Surrogate-model predictions

The Be<sub>Si</sub>–I<sub>N</sub> center in beta-Si<sub>3</sub>N<sub>4</sub> in #176 was studied in ML-estimated HSE06 (remark: shallow levels aren't counted), where its (+2/+1) CTL above the VBM equals 0.28 eV.
Within ML-HSE06, Re on Hf's site next to interstitial O in monoclinic HfO2 in P21/c (remark: shallow levels aren't counted) is found to have an acceptor ionization energy (0/-1) of 3.28 eV.
The Sn<sub>B</sub>–Cr<sub>i</sub> center in cubic BN in #216 was studied in estimated HSE06 (remark: shallow levels aren't counted), where its donor ionization energy (+1/0) equals 1.68 eV.
Within ML-predicted HSE06, Hf on Al's site next to Se on O's site in α-Al2O3 in R-3c is found to have an E<sub>b</sub> (Hf<sub>Al</sub>[+1] + Se<sub>O</sub>[0] ⇌ (Hf<sub>Al</sub>–Se<sub>O</sub>)[+1], positive if bound) of 0.16 eV.
Co diffusing interstitially in bixbyite Sc<sub>2</sub>O<sub>3</sub> (charge state +3) was studied in ML-estimated HSE06, where its migration barrier equals 2.07 eV.
Within ML-estimated HSE06, the C<sub>O</sub>–Mo<sub>Si</sub> center in orthorhombic Si<sub>2</sub>N<sub>2</sub>O in #36 (remark: shallow levels aren't counted) is found to have a (+2/+1) CTL below the CBM of 6 eV.
Within ML-estimated HSE06, the Mg<sub>In</sub>–O<sub>i</sub> center in bixbyite In<sub>2</sub>O<sub>3</sub> is found to have an E<sub>b</sub> (neutral pair from neutral constituents, positive if bound) of 1.4 eV.
The V<sub>Si</sub>–Mn<sub>i</sub> center in diamond cubic Si was studied in ML-HSE06 (remark: shallow levels aren't counted), where its donor ionization energy (+1/0) equals 0.78 eV.
The Mo<sub>Ga</sub>–Mo<sub>Ga</sub> center in monoclinic Ga<sub>2</sub>O<sub>3</sub> was studied in ML-predicted HSE06, where its E<sub>b</sub> (Fermi level in the middle of the gap, positive if bound) equals -0.3 eV.
Within estimated HSE06, the Sr<sub>Ga</sub>–V<sub>Ga</sub> center in CuAu-I ordered In<sub>0.5</sub>Ga<sub>0.5</sub>As in #115 (atomically ordered alloy) is found to have an E<sub>b</sub> (neutral pair from neutral constituents, positive if bound) of 1.04 eV.
Within surrogate HSE06, the B<sub>C</sub>–O<sub>i</sub> center in cubic C in #227 (remark: shallow levels aren't counted) is found to have an acceptor ionization energy (0/-1) of 1.14 eV.
The Mn<sub>Hf</sub>–Si<sub>Zr</sub> center in monoclinic ordered Hf<sub>0.5</sub>Zr<sub>0.5</sub>O<sub>2</sub> in #7 (atomically ordered alloy) was studied in ML-predicted HSE06, where its E<sub>b</sub> (Fermi level in the middle of the gap, positive if bound) equals 0.31 eV.
Within surrogate r2SCAN, Ba migration by the interstitial mechanism in MgO in Fm-3m (rock-salt, charge +2) is found to have a migration barrier of 2.38 eV.
Within ML-r2SCAN, migration of the Ga<sub>Ge</sub>–V<sub>Ge</sub> pair in rutile GeO<sub>2</sub> (charge state -5) is found to have a migration barrier of 2.55 eV.
The Cu<sub>i</sub>–F<sub>i</sub> center in monoclinic ZrO<sub>2</sub> was studied in ML-HSE06 (remark: shallow levels aren't counted), where its donor ionization energy (+1/0) equals 2.65 eV.
Within estimated HSE06, the H<sub>Ge</sub>–O<sub>i</sub> center in diamond-cubic Ge in #227 is found to have an E<sub>b</sub> (Fermi level at the conduction band minimum, positive if bound) of 0.39 eV.
Within surrogate HSE06, Al on Ga's site next to Sc on Ga's site in zinc-blende GaAs in F-43m is found to have an E<sub>b</sub> (Al<sub>Ga</sub>[0] + Sc<sub>Ga</sub>[0] ⇌ (Al<sub>Ga</sub>–Sc<sub>Ga</sub>)[0], positive if bound) of -0.01 eV.
The Mg<sub>Y</sub>–W<sub>Y</sub> center in cubic Y<sub>2</sub>O<sub>3</sub> was studied in ML-HSE06 (remark: shallow levels aren't counted), where its acceptor ionization energy (0/-1) equals 4.71 eV.
Within ML-estimated r2SCAN, migration of the F<sub>As</sub>–V<sub>As</sub> pair in zinc-blende AlAs (charge state +3) is found to have a migration barrier of 2.38 eV.
Within ML-estimated HSE06, the Be<sub>Ti</sub>–Cl<sub>i</sub> center in rutile TiO<sub>2</sub> in #136 (remark: shallow levels aren't counted) is found to have a (-1/-2) CTL above the VBM of 2.25 eV.
The Ga<sub>Hf</sub>–V<sub>Si</sub> center in tetragonal HfSiO<sub>4</sub> in #141 was studied in ML-HSE06, where its E<sub>b</sub> (Ga<sub>Hf</sub>[+1] + V<sub>Si</sub>[0] ⇌ (Ga<sub>Hf</sub>–V<sub>Si</sub>)[+1], positive if bound) equals 1.5 eV.
Al on Ga's site next to interstitial Na in wurtzite GaN in P63mc was studied in ML-predicted HSE06, where its E<sub>b</sub> (Al<sub>Ga</sub>[0] + Na<sub>i</sub>[+1] ⇌ (Al<sub>Ga</sub>–Na<sub>i</sub>)[+1], positive if bound) equals 0 eV.
Within ML-predicted HSE06, Ta on W's site next to interstitial Li in 2H-WSe2 in P63/mmc is found to have an E<sub>b</sub> (Ta<sub>W</sub>[-1] + Li<sub>i</sub>[+1] ⇌ (Ta<sub>W</sub>–Li<sub>i</sub>)[0], positive if bound) of 0.41 eV.
Within estimated HSE06, the N<sub>O</sub>–P<sub>O</sub> center in B4 ZnO is found to have an E<sub>b</sub> (N<sub>O</sub>[+1] + P<sub>O</sub>[+1] ⇌ (N<sub>O</sub>–P<sub>O</sub>)[+2], positive if bound) of 2.33 eV.